Machine-learning estimates, not calculations

formula; space group; system; method; binding energy (positive if they attract) (Mn_C(+2) + Ti_Si(0) → Mn_C–Ti_Si(+2)) [eV]
4H-SiC; P63mc; Mn on the C site next to a Ti_Si substitution; ML-estimated HSE06; 0.89